Rough figures, taken from calculations and perturbed at random.

For a system consisting of a Ti$_\text{Hf}$-N$_\text{O}$ pair in o-HfO$_{2}$ (Pca2$_{1}$), the approximate r2SCAN E(d = 4.18 Å) − E(nearest pair) for q = -1 (lowest found) is about 0.25 eV.
Turning to a S$_\text{N}$-In$_\text{Ga}$ pair in wurtzite GaN, the approximate r2SCAN E(d = 3.73 Å) − E(nearest pair) for q = +1 (lowest found) amounts to -0.34 eV.
The E(d = 4.37 Å) − E(nearest pair) for q = -4 (lowest found) that approximate r2SCAN assigns to a V$_\text{Al}$-Zn$_\text{Al}$ pair in wurtzite AlN (P6$_{3}$mc) (remark: Zn_Al–v_Al(-4) may not be converged; Zn_Al–v_Al can rearrange into a lower defect) is about -0.2 eV.
In this work, the E(d = 3.61 Å) − E(nearest pair) for q = +2 (lowest found) for a P$_\text{Si}$-N$_\text{C}$ pair in 3C-SiC at the approximate r2SCAN level is -0.57 eV.
For N on O's site next to Y on Hf's site in HfZrO4 (Pc, an ordered alloy), the E(d = 4.04 Å) − E(nearest pair) for q = -2 (lowest found) at the approximate r2SCAN level of theory is -0.08 eV.
The E(d = 4.7 Å) − E(nearest pair) for q = -1 (lowest found) obtained with approximate r2SCAN for an O$_\text{As}$-Cu$_\text{Ga}$ pair in ZB GaAs is about 0.7 eV.
